Output of a DFT surrogate for possibly hypothetical materials

Sr₂BiSbO₆ (C2/m) by ML-r²SCAN => electron Frohlich coupling 1.90
KLaNiO4 (P4/nmm) by ML-r²SCAN => electron Frohlich coupling 1.76
Li₃AlIn₂SiGe₂C₆ (P2₁/c) by ML-r²SCAN => electron Frohlich coupling 0.65
MgZnSi2As4 (I-4) by ML-r²SCAN => electron Frohlich coupling 0.166
Na₄MgSn₂S₆ (C2) by ML-r²SCAN => electron Frohlich coupling 2.37
LaIn4GaCu4Te2Se8 (C2) by ML-r²SCAN => electron Frohlich coupling 0.279
NaTmTaW₂N₇ (Cm) by ML-r²SCAN => electron Frohlich coupling 1.37
K4CaSi2Se6 (P2/m) by ML-r²SCAN => electron Frohlich coupling 2.85